Machine-learning estimates, not calculations

[ML-estimated r2SCAN+rVV10] LaRh₂(111) (Fd-3m) on top of Pd(100) (Fm-3m): work of separation = 3.5 J/m²
[ML-estimated r2SCAN+rVV10] RhSi(100) (P2₁3) on top of Ni₂Ge(100) (Pnma): work of separation = 2.8 J/m²
[ML-estimated r2SCAN+rVV10] P4/nmm SrHCl(001) on Pnma SrCaSi(001): work of separation = 0.4 J/m²
[ML-estimated r2SCAN+rVV10] Ca(001) on SrO(001) (rock salt structure) (remark: this method failed a lab check: a work of adhesion's change between two substrates): work of separation = 0.6 J/m²
[ML-estimated r2SCAN+rVV10] Al₃Sc(111)/graphite-type C(0001) (remark: this method failed its lab check): work of separation = 0.3 J/m²
[ML-estimated r2SCAN+rVV10] WB₂(0001) (P6₃/mmc) on top of AlN(0001)A (P6₃mc) (remark: this method failed a lab check: work of separation): work of separation = 4.5 J/m²
[ML-estimated r2SCAN+rVV10] Hf₂Ge(101) (I4/mcm) on top of Ti₂O₃(11-20) (R-3c): work of separation = 2.2 J/m²
[ML-estimated r2SCAN+rVV10] F-43m CdSe(110) on Pnma LaGaO3(001): work of separation = 0.7 J/m²
[ML-estimated r2SCAN+rVV10] Fm-3m ZrC(100) on I4/mmm Bi2O2Te(103) (remark: this method failed a lab check: work of separation): work of separation = 1.3 J/m²
[ML-estimated r2SCAN+rVV10] C2/m TiO(20-1) on Pm-3m HoRh(110): work of separation = 2.5 J/m²
[ML-estimated r2SCAN+rVV10] Im-3m W(100) on I41md NbP(103): work of separation = 4.5 J/m²
[ML-estimated r2SCAN+rVV10] TaSe₃(10-2) (P2₁/m) on top of Nb₂Se₃(10-1) (P2₁/m): work of separation = 0.4 J/m²